ML-r2SCAN with HSE06 band edges gives W_i in Bi2W3O12 [P2_1/c, monoclinic] (optimal growth conditions for forming the defect) (remark: further charges may be stable) a defect formation enthalpy with the Fermi energy at midgap of 1.44 eV.